A fitted model's guesses for known or invented materials:

With ML-r2SCAN meta-GGA, we obtain for AlCd3Ti2 (space group P4/mmm) a reflection dip wavelength λ_dip of 509 nm.